A fitted model's guesses for possibly hypothetical materials (not simulated directly).

Formula	Space group	Method	Refractive index at 589 nm
Rb3Zn2CoF9	R-3m	ML-r2SCAN+U shifted to the HSE06 gap	1.52